Surrogate-model predictions

At the surrogate HSE06 level, a Sr–vacancy defect pair (Sr_Si–Va_Si) in beta-Si3N4 (No. 176) shows a binding energy (positive if they attract) (Sr_Si(-2) + v_Si(-4) → Sr_Si–v_Si(-6)) of -1.65 eV.
At the surrogate HSE06 level, a Cl–H defect pair (Cl_i–H_i) in molybdenite (MoS2) (No. 194) shows a binding energy (positive if they attract) (between neutral defects) of 1.25 eV.